A fitted model's guesses for possibly hypothetical materials (not calculations).

## Fd-3m LiGa(110) on Cmcm BaCu4S3(021)
ML-r2SCAN+rVV10 with HSE06 band edges results
remark: this method failed a lab check
n-SBH: 0.06 eV

## Tl6SeS2 (P31m)
ML-DD-r2SCANH with spin-orbit coupling results
estimated bandgap energy: 1.15 eV

## amorphous Ge48Se28Te24
ML-r2SCAN+rVV10 results
remark: a learned potential made the glass
ΔE_form: -0.03 eV per atom

## CdAl2O4 (I-42m)
ML-hybrid DFT (HSE06) results
estimated bandgap energy: 4.25 eV

## CdSe/Al0.5Ga0.5Sb on Zn0.125Cd0.875Se(001)
ML-HSE06 with spin–orbit coupling results
remark: this method failed a lab check
ΔEv (CdSe relative to Al0.5Ga0.5Sb): -1.34 eV

## Zn0.0625Cd0.9375Se0.9375Te0.0625/In0.125Ga0.875As0.375Sb0.625 grown on GaAs(001)
ML-HSE06 with spin–orbit coupling results
remark: this method failed a lab check
ΔEv (Zn0.0625Cd0.9375Se0.9375Te0.0625 relative to In0.125Ga0.875As0.375Sb0.625): -1.26 eV

## Ag3TaS4 (Pmn2_1)
ML-r2SCAN+rVV10 results
hole eff. mass: 1.28 m_0

## amorphous Al58K22N12Sr8 oxide
ML-DFT (r2SCAN) results
remark: a learned potential made the glass
static relative permittivity: 7.8

## TaMg2B4 (Immm), (010) surface
ML-DFT (r2SCAN) results
specific surface energy: 1.13 J/m^2

## Ra3CdSi2O8 (P-3m1)
ML-DFT (r2SCAN) results
estimated bandgap energy: 4.13 eV

## Ti3Co2TePb2O13 (P21)
ML-hybrid DFT (HSE06) results
clamped-ion dielectric permittivity ε(∞): 5.09

## Ru(0001) on an Al-terminated aluminium diboride-type AlB2(10−14) substrate
ML-r2SCAN+rVV10 results
remark: this method failed a lab check
interface separation energy: 3.93 J/m^2

## Nb5Se4(100) on AgTcO4(001)
ML-r2SCAN+rVV10 results
remark: this method failed a lab check
work of separation per unit area: 0.98 J/m^2

## Ti4CN2 (C2/m), neutral nitrogen vacancy (VN), N-rich growth conditions
ML-DFT (r2SCAN) results
defect formation enthalpy ΔHf: 4.04 eV

## Ce3CoC4 (Immm)
ML-DFT (r2SCAN) results
enthalpy of formation: -0.27 eV per atom

## B2Hf2O7/ML WS2
ML-r2SCAN with hybrid band edges results
remark: a learned potential made the glass; this method failed a lab check
ΔEc (B2Hf2O7 relative to WS2): 2.12 eV